RaZnAs2O7 (P21/c, #14) by ML-r²SCAN and HSE06 -> εs 9
Zn3AsPO8 (Cm, #8) by ML-DFT-r2SCAN -> εs 9
BaCdS2 (Pmc21, #26) by ML-r²SCAN and r²SCAN+rVV10 -> εs 13
CaSnO3 (C2/c, #15) by ML-r²SCAN+U and HSE06 -> εs 11
Zn4As2Te (Fd-3m, #227) by ML-HSEsol -> εs 25
K2Ga2As2O7 (P-3m1) by ML-r²SCANh -> εs 7
YHf2F11 (Ibam, #72) by ML-DFT-r2SCAN -> εs 8
Pu4O7 (P-1, #2) by ML-r²SCANh -> εs 21
Ca2Zn2(CN2)N2 (R-3m, #166) by ML-DFT-HSE06 -> εs 13
Mg2Sb2SeS3 (C2, #5) by ML-DFT-r2SCAN -> εs 20
AgPr4O6F (C2, #5) by ML-DFT-r2SCAN -> εs 18
MgPdCl3F3 (C2221, #20) by ML-r²SCAN and HSE06 -> εs 6.3
Zn4OSe2S (I-42m, #121) by ML-r²SCAN and r²SCAN+rVV10 -> εs 10
MgCrP2O7 (P-1) by ML-r²SCAN+U and HSE06 -> εs 7
CoIn2O4 (Imma, #74) by ML-r²SCAN+U, with HSE06's ε∞ -> εs 10
CaHI (P4/nmm) by ML-r²SCAN and r²SCAN+rVV10 -> εs 8
Zn8Bi3Sb13 (Pmm2, #25) by ML-r²SCAN and r²SCAN+rVV10 -> εs 20
Ge2TeSe3 (Cm, #8) by ML-r²SCAN and r²SCAN+rVV10 -> εs 9
AgMnGaS3 (Cm, #8) by ML-r²SCAN and HSE06 -> εs 8
RbY5Se8 (C2/m) by ML-DFT-r2SCAN -> εs 16
RaV2O6 (Pnma) by ML-DFT-r2SCAN -> εs 17
NiCoTeO6 (P42nm, #102) by ML-PBEsol+U -> εs 21
CdIn2GeN4 (P21/c, #14) by ML-r²SCAN and r²SCAN+rVV10 -> εs 13
Ca3Zr3Si4Sn2O21 (P-1, #2) by ML-DFT-r2SCAN -> εs 16
MgPGaO4 (P-6) by ML-r²SCAN+U and HSE06 -> εs 10
CaReO3 (Pnma, #62) by ML-DFT-r2SCAN -> εs 19
Sr3NF3 (P21/m, #11) by ML-DFT-r2SCAN -> εs 13
K2PtF6 (P-3m1) by ML-DFT-r2SCAN -> εs 5.9
BaCaTiSnO6 (F-43m, #216) by ML-PBE0 -> εs 48
Bi4Nb2O11 (P-1, #2) by ML-DFT-r2SCAN -> εs 74
CuSc3O5 (Pmn21, #31) by ML-DFT-PBEsol -> εs 18
CsMgInF6 (Imma, #74) by ML-DFT-r2SCAN -> εs 7